ZrO<sub>2</sub>–Co<sub>3</sub>Mo interface, interfacial oxygen 4.5 nm⁻² by ML-r2SCAN (remark: a learned potential made the glass; this method failed a lab check) → WF_eff 4.66 eV
LaRu on amorphous HfO2 by ML-r2SCAN (remark: a learned potential made the glass; this method failed a lab check) → WF_eff 3.31 eV
crystalline AlC on amorphous HfO2 with 2 O/nm² between them by ML-r2SCAN (remark: a learned potential made the glass; this method failed a lab check) → WF_eff 3.59 eV
In3Sc on amorphous ZrO2 by ML-r2SCAN (remark: a learned potential made the glass; this method failed a lab check) → WF_eff 3.71 eV
ZrO<sub>2</sub>–PtW interface by ML-r2SCAN (remark: a learned potential made the glass; this method failed a lab check) → WF_eff 4.42 eV
Al<sub>2</sub>O<sub>3</sub>–Ca<sub>3</sub>Ru interface by ML-r2SCAN (remark: a learned potential made the glass; this method failed a lab check) → WF_eff 3.28 eV
Al<sub>2</sub>O<sub>3</sub>–crystalline MoTi interface, interfacial oxygen 4.5 nm⁻² by ML-r2SCAN (remark: a learned potential made the glass; this method failed a lab check) → WF_eff 4.09 eV
PtNb on amorphous HfSiO4 by ML-r2SCAN (remark: a learned potential made the glass; this method failed a lab check) → WF_eff 4.38 eV
Au3Nb on amorphous ZrO2 with 4.5 O/nm² between them by ML-r2SCAN (remark: a learned potential made the glass; this method failed a lab check) → WF_eff 5.02 eV
Al<sub>2</sub>O<sub>3</sub>–crystalline Ti<sub>3</sub>TaN<sub>4</sub> interface by ML-r2SCAN (remark: a learned potential made the glass; this method failed a lab check) → WF_eff 3.32 eV
crystalline Zr on amorphous HfSiO4 by ML-r2SCAN (remark: a learned potential made the glass; this method failed a lab check) → WF_eff 3.91 eV
HfO<sub>2</sub>–Ga<sub>3</sub>Y interface, interfacial oxygen 7 nm⁻² by ML-r2SCAN (remark: a learned potential made the glass; this method failed a lab check) → WF_eff 3.88 eV
HfO<sub>2</sub>–crystalline AgIr interface by ML-r2SCAN (remark: a learned potential made the glass; this method failed a lab check) → WF_eff 4.64 eV
CaZn on amorphous HfO2 by ML-r2SCAN (remark: a learned potential made the glass; this method failed a lab check) → WF_eff 3.25 eV
Al<sub>2</sub>O<sub>3</sub>–HfZr interface, interfacial oxygen 4.5 nm⁻² by ML-r2SCAN (remark: a learned potential made the glass; this method failed a lab check) → WF_eff 3.63 eV
ZrO<sub>2</sub>–Mg<sub>3</sub>Ta interface by ML-r2SCAN (remark: a learned potential made the glass; this method failed a lab check) → WF_eff 3.52 eV
SiO<sub>2</sub>–W<sub>3</sub>Ta interface by ML-r2SCAN (remark: a learned potential made the glass; this method failed a lab check) → WF_eff 4.11 eV
RuCr on amorphous ZrO2 by ML-r2SCAN (remark: a learned potential made the glass; this method failed a lab check) → WF_eff 4.22 eV
Al<sub>2</sub>O<sub>3</sub>–Mo<sub>3</sub>Rh interface, interfacial oxygen 4.5 nm⁻² by ML-r2SCAN (remark: a learned potential made the glass; this method failed a lab check) → WF_eff 4.69 eV
SiO<sub>2</sub>–PdCo interface by ML-r2SCAN (remark: a learned potential made the glass; this method failed a lab check) → WF_eff 4.56 eV
ZrO<sub>2</sub>–crystalline Ir<sub>3</sub>Ru interface, interfacial oxygen 2 nm⁻² by ML-r2SCAN (remark: a learned potential made the glass; this method failed a lab check) → WF_eff 5.14 eV
HfO<sub>2</sub>–TiSi interface by ML-r2SCAN (remark: a learned potential made the glass; this method failed a lab check) → WF_eff 3.72 eV
crystalline BaTa on amorphous SiO2 by ML-r2SCAN (remark: a learned potential made the glass; this method failed a lab check) → WF_eff 2.79 eV
ZrO<sub>2</sub>–Re<sub>3</sub>Ga interface by ML-r2SCAN (remark: a learned potential made the glass; this method failed a lab check) → WF_eff 4.19 eV